All values below are estimates from a machine-learned model of what the named method would give, not calculations or measurements. Some random noise has been added.

The table lists the estimated r²SCAN+rVV10 work of adhesion (energy per area to part the interface into relaxed surfaces, leaving the impurity where the energy is lower) for a film of Ir(111) on O-terminated PtCoO₂(0001) with B at 0.14 monolayer coverage at the interface (remark: this method has passed no lab check, and failed one on pairs that react) as about 3.0 J m-2.
The short answer is that the estimated r²SCAN+rVV10 interfacial work of separation (both surfaces relaxed, impurity retained by the one that binds it more strongly) for a film of Ag(111) on C49-structured TiSi₂(001) with 2.8e14 atoms/cm² of F at the interface (remark: this method has passed no lab check, and failed one on pairs that react) is 1.3 J m-2.
Entry for the Al₃Sc(111)/Al-terminated Ta₂AlC(0001) junction incorporating 5.7 atoms/nm² of H (remark: this method has passed no lab check, and failed one on pairs that react): estimated r²SCAN+rVV10 relaxed work of separation (cost per unit area of detaching the film, with the impurity on the more favourable face) = 1.9 J m-2.
The entry for a layer of Mo(110) on a substrate of polar orthorhombic hafnia-structured HfO₂(100) with S at a dose of 1.3e15 cm^-2 sandwiched between them (remark: this method failed a lab check: a work of adhesion's change between two substrates) records the estimated r²SCAN+rVV10 interfacial work of separation as 0.6 J m-2.
